Machine-learning estimates (not simulated directly)

ML-r²SCAN predicts that B3 CaTe has a mean lattice thermal conductivity with one isotope of each element at 300 K by the Boltzmann equation in r2SCAN of 3 W/(m K). ML-r2SCAN+U predicts that Sc2CoCuO5 [P-1] has a mean electron mass of 4 m_e.